Estimated by a model fitted to DFT

Calculations on one Be atom in an interstitial position with one Fe atom in place of a host Al atom as its nearest neighbour in α-Al2O3 with estimated HSE06 (remark: shallow levels aren't counted) yield a E(+1/0) − E_VBM of 6.05 eV.
With surrogate hybrid DFT (HSE06), we obtain for a substitutional vanadium impurity at the C site adjacent to a substitutional Cu impurity at the Si site in 4H-silicon carbide (remark: shallow levels aren't counted) a trap level E<sub>t</sub> − E<sub>v</sub> (1+/2+) of 0.21 eV.
Calculations on one Be atom in place of a host Hf atom paired with a vacancy on the Zr sublattice at nearest-neighbour distance in Hf0.5Zr0.5O2 in hafnia's polar orthorhombic form, with Hf and Zr in alternate (001) planes with surrogate HSE06 yield a binding energy, neutral complex from neutral partners of 1.71 eV.
With ML-estimated HSE06, we obtain for a Ta_Ga substitution beside a Na_In substitution in InGaZnO4 (space group P2/m) (an ordered alloy) a complex binding energy for total charge 0 of 1.38 eV.
Calculations on Li on Sn's site next to a vacancy of Sn in cassiterite (SnO2) with ML-HSE06 yield a binding energy of the neutral pair of 2.18 eV.
With ML-predicted HSE06, we obtain for tin replacing a hafnium atom next to interstitial hydrogen in monoclinic HfO2 (remark: shallow levels aren't counted) a ε(-1/-3) measured down from the conduction band edge of 0.88 eV.
Calculations on the Ti_Si-Cu_i pair in silicon with ML-estimated HSE06 yield a binding energy (positive if they attract) (Ti_Si(0) + Cu_i(+1) → Ti_Si–Cu_i(+1)) of 0.27 eV.
With surrogate HSE06, we obtain for Zn on Ga's site next to interstitial N in zinc-blende GaAs a reaction energy gain for Zn_Ga(-1) + N_i(-1) → Zn_Ga–N_i(-2) of -0.29 eV.
With ML-predicted HSE06, we obtain for the Li interstitial and Sn on the Ga sublattice side by side in wurtzite GaN a binding energy (positive if they attract) (Sn_Ga(+1) + Li_i(+1) → Sn_Ga–Li_i(+2)) of -0.45 eV.
Calculations on a vacancy of Zr next to interstitial F in monoclinic ZrO2 with estimated HSE06 yield a binding energy of the neutral pair of 0.59 eV.
Calculations on a Ge_Si substitution next to an O_Si substitution in α-quartz SiO2 (space group P3221) with estimated HSE06 yield a defect-pair binding energy for Ge_Si(0) + O_Si(-1) → Ge_Si–O_Si(-1) of 0.49 eV.
Calculations on a complex of Ca on the Al sublattice and a single Sc atom replacing Al at nearest-neighbour separation in wurtzite AlN (space group P63mc) with ML-HSE06 (remark: shallow levels aren't counted) yield a 0/-1 level, VBM-referenced of 1.08 eV.